# Machine-learning estimates

| Compound | Symmetry | System | Theory | Remark | Ionization potential [eV] |
|---|---|---|---|---|---|
| Sm₃AsS₃ | R3c | (101̄0) surface plane, from the bulk band edges | ML-r²SCAN+rVV10 | 4f levels left out | 4.62 |
| In₂Ca₄Te₅ | P3̄m1 | (011̄4) surface plane, from the bulk band edges | ML-HSE06 hybrid DFT | - | 3.67 |
| FeErF6 | R-3 | (10-14) surface, from the bulk band edges | ML-HSE06 hybrid DFT | 4f levels left out | 11.34 |
| aluminium orthophosphate | C222₁ | (1 1 0) surface plane, from the bulk band edges | ML-HSE06 hybrid DFT | - | 10.18 |
| LuTm₃P₂₀ | P4₂/ncm | (1 0 0) surface plane, from the bulk band edges | ML-r2SCAN meta-GGA | 4f levels left out | 5.24 |
| K3MnF5 | I4/mcm | (101) surface, from the bulk band edges | ML-r2SCAN meta-GGA | - | 4.97 |
| Al₂ScP₂Se₄S₆ | P1̄ | (0 0 1) surface plane, from the bulk band edges | ML-r²SCAN+rVV10 | - | 6.20 |
| lanthanum titanium trioxide | Pnma | (1 0 0) surface plane, from the bulk band edges | ML-r²SCAN+U | - | 3.24 |
| silver hexafluorotitanate | P4₂/mnm | (1 0 1) surface plane, from the bulk band edges | ML-r2SCAN meta-GGA | - | 6.94 |
| β-Mo₂BaTeO₉ | - | (0 0 1) surface plane, from the bulk band edges | ML-r2SCAN meta-GGA | - | 7.54 |
| CuC2NH2Br | P-1 | (1-10) surface, from the bulk band edges | ML-HSE06 hybrid DFT | - | 5.56 |
| IrAg₂Sr₂S₂N₃F₅ | P4̄ | (0 0 1) surface plane, from the bulk band edges | ML-r2SCAN meta-GGA | - | 5.51 |